Neural-network predictions for known or invented materials (not calculations):

ScCu on AlN(0001) / ML-r2SCAN with HSE06 band edges (remark: this method failed a lab check) / barrier height ΦBn: 3.0 eV